Approximate values from a learned model for possibly hypothetical materials (not first-principles results)

formula  symmetry  system  theory  remark  result
1L-MoSi2N4 supported on Ti2CCl2  -  -  ML-r2SCAN+rVV10 with HSE06 band edges  this method failed a lab check  n-SBH 1.36 eV
amorphous 32.4GeO2-29.1ZrO2-26.8HfO2-11.7Nb2O5 (mol%)  -  -  ML-r2SCAN with HSE06's shift  a learned potential made the glass; this method failed a lab check  estimated optical band gap (Tauc) 4.58 eV
V16CrGe3Pt20  P-1  -  ML-r²SCAN  -  estimated energy gap 0.00 eV
FePb2Sb  #12  -  ML-r²SCAN  -  Drude plasma energy ħΩ_p 3.49 eV
Tl6Zn2Sn12PdAu3  #164  -  ML-r²SCAN  -  Drude plasma energy ħΩ_p 4.56 eV
(21-30)-oriented Ta3Re2CoSi2B surface  #189  -  ML-r²SCAN  -  work function Φ 4.43 eV
K3NaCr4Ge4S12  P4/mmm  (001) surface  ML-r²SCAN  -  surface energy 0.26 J m⁻²
Fm-3m ThP(100) on F-43m GaAs(111)B, fit 2  -  -  ML-r2SCAN+rVV10  this method failed a lab check  work of separation W_sep 1.63 J m⁻²
HfSn2  P6222  (10-13) surface  ML-RPBE  -  DFT-RPBE adsorption energy E_ads of N -1.33 eV
amorphous Ge24As13Te63  -  -  ML-r²SCAN  a learned potential made the glass  dielectric constant κ (static) 24.2
MgGa2GeN4  #121  Mg_{i} diffusion, ion charge: 2, path: the easiest  ML-r2SCAN on a learned potential's paths  -  migration energy 1.48 eV
Ca8Co8Te7SeO48  #15  -  ML-r2SCANh  -  estimated energy gap 2.92 eV
(010)-oriented Zn2GaNbN4 surface  #31  -  ML-r2SCAN+rVV10  -  ionization potential (IP) 5.80 eV
(112)-oriented C10H18O4Pb surface  #2  from the bulk band edges  ML-HSE  -  ionization potential (IP) 6.47 eV
ScReB  #189  -  ML-r²SCAN  -  shear modulus 115 GPa
a-As35Ge7Te58  -  -  ML-r2SCAN+D3  a learned potential made the glass  E_form 0.11 eV atom⁻¹
BL PtTe  -  -  ML-r2SCAN+rVV10  this method failed a lab check  ideal work of separation 0.712 J m⁻²
1L-ZrNCl supported on HfN(100)  -  -  ML-r2SCAN+rVV10  -  rigid work of separation 1.50 J m⁻²
NaF(100) on InSe(0001) (P-6m2)  -  -  ML-r2SCAN+rVV10 with HSE06 band edges  -  ΔEv (film relative to the substrate) -2.88 eV
BaCaZnTe3  #63  -  ML-r2SCAN+rVV10  -  hole effective mass 0.58 mₑ
BL AcCuP2Se6  -  -  ML-r2SCAN+rVV10  this method failed a lab check  ideal work of separation 0.269 J m⁻²
a-Ag20Se46S34  -  -  ML-r²SCAN  a learned potential made the glass  dielectric constant κ (static) 16.6
ZrSi2(010) with a TiSb2(112) overlayer  -  -  ML-r2SCAN+rVV10  this method failed a lab check  work of separation W_sep 2.28 J m⁻²
MnCoNiGe  #119  -  ML-r²SCAN  -  formation energy from the elements -0.24 eV atom⁻¹
YMg3In15Ga5Fe4  P4/mmm  -  ML-r²SCAN  -  estimated energy gap 0.00 eV
amorphous 32.5P2O5-26.2Al2O3-41.3SiO2 (mol%)  -  -  ML-r2SCAN+rVV10  a learned potential made the glass  elastic modulus (E) 65 GPa
Ta2AlC/InP(001) stack  -  -  ML-r2SCAN with HSE06 band edges  this method failed a lab check  n-SBH 0.20 eV
Pt(001)/ZnWO4(010)  -  -  ML-r2SCAN+rVV10 with HSE06 band edges  -  n-SBH 1.19 eV
1L-phosphorene supported on CuZn(110)  -  -  ML-r2SCAN+rVV10  -  rigid work of separation 1.00 J m⁻²
CaCu4In8  I4/mmm  neutral Ca vacancy, Ca-rich  ML-r²SCAN  -  formation energy E_f 1.77 eV
mercuric fluoride (HgF2)  #64  -  ML-HSE  -  estimated energy gap 2.71 eV
NiZr6O4  #139  -  ML-r²SCAN  -  room-temperature resistivity 63 μΩ-cm